Surrogate-model predictions

{"compound": "alpha-Al2O3", "space_group": "R-3c", "system": "W_Al–Co_i", "method": "surrogate HSE06 hybrid DFT", "remark": "shallow levels aren't counted", "double donor level (+2/+1) above Ev [eV]": 4.56}